formula & functional & remark & formation energy [eV/atom] \\
\hline
amorphous Ge23Sb17Se20Te40 & ML-r2SCAN+rVV10 & a learned potential made the glass & -0.03 \\
amorphous Zr$_{0.97}$Si$_{0.03}$O$_2$ & ML-r2SCAN+rVV10 & a learned potential made the glass & -3.65 \\